# ML estimates for real and hypothetical materials (not simulated directly)

Task: estimate the ML-r2SCAN+rVV10 with HSE06 band edges result for Cmce Bi2TeO6(010) on P41212 TeO2(110).
Answer: band offset VBM(Bi$_{2}$TeO$_{6}$) − VBM(TeO$_{2}$) -0.56 eV

Q: What does ML-r2SCAN+rVV10 with HSE06 band edges give for P21/m TiS3(10-1) on R-3m Ca2PI(10-14)?
A: The band offset VBM(TiS$_{3}$) − VBM(Ca$_{2}$PI) is -0.09 eV.

Task: estimate the ML-r2SCAN+rVV10 with HSE06 band edges result for Fm-3m magnesium oxide (100) on top of P6$_{3}$mc zinc sulfide (10-10) [4H polytype].
Answer: band offset VBM(MgO) − VBM(ZnS) -0.73 eV

Task: estimate the ML-r2SCAN+rVV10 with HSE06 band edges result for Ia-3 praseodymium(III) oxide (100) on top of R-3m bismuth telluride (0001) (remark: 4f levels left out).
Answer: band offset VBM(Pr$_{2}$O$_{3}$) − VBM(Bi$_{2}$Te$_{3}$) -1.38 eV

Task: estimate the ML-r2SCAN+rVV10 with HSE06 band edges result for F-43m boron phosphide (111)B on top of P-3m1 SrMg$_{2}$As$_{2}$ (0001).
Answer: band offset VBM(BP) − VBM(SrMg$_{2}$As$_{2}$) 0.51 eV

Task: estimate the ML-r2SCAN+rVV10 with HSE06 band edges result for Fm-3m rubidium hexachlorotellurate (100) on top of Fm-3m hafnium oxide (110), coincidence cell 3.
Answer: band offset VBM(Rb$_{2}$TeCl$_{6}$) − VBM(HfO$_{2}$) -0.11 eV

Task: estimate the ML-r2SCAN+rVV10 with HSE06 band edges result for F-43m ZnTe(110) on P42/nmc ZrO2(001), fit 3.
Answer: band offset VBM(ZnTe) − VBM(ZrO$_{2}$) 3.60 eV

Q: What does ML-r2SCAN+rVV10 with HSE06 band edges give for P2$_{1}$/c zirconia (111) on top of P6$_{3}$/mmc indium monoselenide (0001)?
A: The band offset VBM(ZrO$_{2}$) − VBM(InSe) is -2.08 eV.

Task: estimate the ML-r2SCAN+rVV10 with HSE06 band edges result for Fm-3m calcium selenide (100) on top of I-42d copper indium sulfide (110).
Answer: band offset VBM(CaSe) − VBM(CuInS$_{2}$) -0.52 eV

Q: What does ML-r2SCAN+rVV10 with HSE06 band edges give for R-3m KNdTe2(10-14) on P4mm BaTiO3(100) (remark: 4f levels left out)?
A: The band offset VBM(KNdTe$_{2}$) − VBM(BaTiO$_{3}$) is 3.04 eV.

Q: What does ML-r2SCAN+rVV10 with HSE06 band edges give for P4/nmm LaOBr(001) on Fm-3m CaO(100), fit 2?
A: The band offset VBM(LaOBr) − VBM(CaO) is -2.62 eV.

Q: What does ML-r2SCAN+rVV10 with HSE06 band edges give for Fdd2 PdF4(110) on P63/mmc GaSe(0001)?
A: The band offset VBM(PdF$_{4}$) − VBM(GaSe) is -1.94 eV.

Q: What does ML-r2SCAN+rVV10 with HSE06 band edges give for I4/mmm K$_{2}$MgH$_{4}$ (001) on top of Fd-3m germanium (110)?
A: The band offset VBM(K$_{2}$MgH$_{4}$) − VBM(Ge) is -1.12 eV.

Q: What does ML-r2SCAN+rVV10 with HSE06 band edges give for P4$_{2}$/mnm magnesium bismuthate (110) on top of Pnma antimony selenide (100)?
A: The band offset VBM(Bi$_{2}$MgO$_{6}$) − VBM(Sb$_{2}$Se$_{3}$) is -1.66 eV.

Q: What does ML-r2SCAN+rVV10 with HSE06 band edges give for P4$_{2}$/mnm magnesium fluoride (100) on top of P4$_{2}$/mnm magnesium fluoride (100), coincidence cell 2?
A: The band offset VBM(film) − VBM(substrate) is 0.08 eV.

Q: What does ML-r2SCAN+rVV10 with HSE06 band edges give for Pnma magnesium tetraboride (101) on top of Fd-3m bismuth stannate (110)?
A: The band offset VBM(MgB$_{4}$) − VBM(Bi$_{2}$Sn$_{2}$O$_{7}$) is 3.20 eV.

Q: What does ML-r2SCAN+rVV10 with HSE06 band edges give for Fm-3m potassium chloride (110) on top of Fm-3m hafnium oxide (111)?
A: The band offset VBM(KCl) − VBM(HfO$_{2}$) is -0.44 eV.

Task: estimate the ML-r2SCAN+rVV10 with HSE06 band edges result for Fm-3m strontium fluoride (110) on top of F-43m VSmSb (100) (remark: 4f levels left out).
Answer: band offset VBM(SrF$_{2}$) − VBM(VSmSb) -6.67 eV

Task: estimate the ML-r2SCAN+rVV10 with HSE06 band edges result for P2$_{1}$/m zirconium trisulfide (001) on top of P4$_{2}$/nmc zirconia (100).
Answer: band offset VBM(ZrS$_{3}$) − VBM(ZrO$_{2}$) -0.14 eV

Q: What does ML-r2SCAN+rVV10 with HSE06 band edges give for Fm-3m tin telluride (111) on top of R3m germanium telluride (11-20)?
A: The band offset VBM(SnTe) − VBM(GeTe) is 0.43 eV.

Task: estimate the ML-r2SCAN+rVV10 with HSE06 band edges result for Fm-3m lanthanum nitride (100) on top of Fm-3m xenon (100).
Answer: band offset VBM(LaN) − VBM(Xe) 4.95 eV

Task: estimate the ML-r2SCAN+rVV10 with HSE06 band edges result for I4$_{1}$/a barium tungstate (001) on top of I-42d CaGeN$_{2}$ (001).
Answer: band offset VBM(BaWO$_{4}$) − VBM(CaGeN$_{2}$) -2.76 eV

Task: estimate the ML-r2SCAN+rVV10 with HSE06 band edges result for Cmcm CaPtO$_{3}$ (001) on top of Cc copper germanium sulfide (010).
Answer: band offset VBM(CaPtO$_{3}$) − VBM(Cu$_{2}$GeS$_{3}$) -0.94 eV

Task: estimate the ML-r2SCAN+rVV10 with HSE06 band edges result for P-3m1 magnesium bromide (0001) on top of Cmc2$_{1}$ rubidium trisulfide (110).
Answer: band offset VBM(MgBr$_{2}$) − VBM(Rb$_{2}$S$_{3}$) -3.75 eV

Q: What does ML-r2SCAN+rVV10 with HSE06 band edges give for P-31m PbSb2O6(11-20) on C2/c ZnSiO3(110)?
A: The band offset VBM(PbSb$_{2}$O$_{6}$) − VBM(ZnSiO$_{3}$) is 0.97 eV.

Q: What does ML-r2SCAN+rVV10 with HSE06 band edges give for P-3m1 Cs$_{2}$PtC$_{2}$ (10-10) on top of R-3m RbDyO$_{2}$ (0001), coincidence cell 2 (remark: 4f levels left out)?
A: The band offset VBM(Cs$_{2}$PtC$_{2}$) − VBM(RbDyO$_{2}$) is 1.52 eV.

Task: estimate the ML-r2SCAN+rVV10 with HSE06 band edges result for R3c BiFeO3(11-20) on Pm-3m Mg3NF3(100).
Answer: band offset VBM(BiFeO$_{3}$) − VBM(Mg$_{3}$NF$_{3}$) -0.15 eV

Q: What does ML-r2SCAN+rVV10 with HSE06 band edges give for R-3m strontium nitride bromide (10-14) on top of P-4m2 InGaSb$_{2}$ (100) [zincblende (110)]?
A: The band offset VBM(Sr$_{2}$NBr) − VBM(InGaSb$_{2}$) is -1.13 eV.

Q: What does ML-r2SCAN+rVV10 with HSE06 band edges give for R-3m RbLuO$_{2}$ (0001) on top of P-4m2 ScGaP$_{2}$ (112) [zincblende (110)]?
A: The band offset VBM(RbLuO$_{2}$) − VBM(ScGaP$_{2}$) is 0.88 eV.

Q: What does ML-r2SCAN+rVV10 with HSE06 band edges give for Cmc2$_{1}$ Zn$_{2}$PN$_{3}$ (100) on top of Pnma yttrium scandate (001)?
A: The band offset VBM(Zn$_{2}$PN$_{3}$) − VBM(YScO$_{3}$) is 1.05 eV.

Q: What does ML-r2SCAN+rVV10 with HSE06 band edges give for F-43m ScNiBi (110) on top of Fm-3m strontium telluride (100)?
A: The band offset VBM(ScNiBi) − VBM(SrTe) is 1.86 eV.

Q: What does ML-r2SCAN+rVV10 with HSE06 band edges give for R-3m strontium cyanamide (01-12) on top of R3c zinc metastannate (11-20)?
A: The band offset VBM(SrCN$_{2}$) − VBM(ZnSnO$_{3}$) is 1.31 eV.